Estimates, from a fitted model

# ML-estimated band gap [electron volts]; ML-estimated thermal conductivity [W/(m K)]; ML-estimated modulus of rigidity [GPa]; ML-estimated Debye temperature [K]
Li₁.₈₈Ag₀.₁₂ZnGeSe₄ = 2.06 2.0 17.3 250
Ca₂SbCl = 2.02 2.1 20.1 262
As₀.₉P₀.₁ = 0.59 3.7 25.7 250
Ba₂La₂CdTeO₉ = 3.73 1.3 52 363
Rb₂ZnSi₃Se₈ = 3.03 0.75 11.3 182
K₀.₂Cs₁.₈SnCl₆ = 4.61 0.77 5.5 133
CuAl0.67Ga0.33Te2 = 1.66 3.8 24.3 229
SrTaO2P = 1.27 3.5 76 373
Tl2Mg3O4 = 3.14 3.6 36.0 307
Nd₂HgSe₂O₂ = 2.04 1.6 31.2 224
Tb₂Te₅O₁₃ = 3.54 1.3 33.3 288
Sr₀.₉₅Sn₀.₀₅Ta₂O₆ = 3.68 2.6 82 423
Cs₂Sn₂Hg₃S₈ = 2.60 0.49 10.8 147
Na5.94Rb0.06ZnSe4 = 2.94 1.6 14.2 247
LaGaCuS4 [P21/c] = 2.22 1.1 30.4 298
La3Si0.5Ge0.5AgS7 = 2.65 0.9 32.1 285
Sr1.8Ba1.2SbN = 1.12 1.3 25.8 221
Cs₂Zn₃O₄ = 3.62 1.8 27.0 270
Al₅CeIO₁₁ = 3.97 3.5 69 549
K₂Hg₃(SnO₄)₂ = 2.70 1.6 24.4 223
InHg4As0.9Br5.1 = 2.22 0.32 8.7 117
Na2TiGe3O9 = 3.78 2.4 42.5 478
ZrFO = 1.07 4.6 58 441
BaSb2Sr2 [P-3m1] = 1.55 1.9 15.7 180
KBr₀.₉₄Cl₀.₀₆ = 7.15 2.8 7.8 172
Na₂S₃PSb = 2.36 0.9 10.4 217
CeKS₃ = 2.24 1.6 18.5 246
Gd₅Ni₈O₁₅F = 3.60 3.9 70 448
Cs₄Ge(VSe₃)₄ [Pca2₁, orthorhombic] = 0.83 0.51 8.1 140
CsTaAg2Se4 = 2.12 0.44 7.2 119
Li₂B₃NbO₈ = 4.35 2.8 42.7 537
Sr₂InAsSe₅ = 2.00 0.65 20.2 209